Estimated by a model fitted to DFT

| crystal | space group | system | theory | remark | transition level above valence band (-2/-3) [eV] |
|---|---|---|---|---|---|
| HfO2 | Pca21 | C on Hf's site next to interstitial vanadium (V, which isn't a vacancy) | surrogate DFT-HSE06 | shallow levels aren't counted | 4.64 |